Values estimated by a neural network for possibly hypothetical materials.

AlP(001)–Pd2Ge interface by ML-r²SCAN -> specific interfacial energy 0.97 J/m^2
Mg2AsPSe2 (Amm2), at 300 K by ML-r²SCAN -> kL (no isotope scattering) 5.8 W m⁻¹ K⁻¹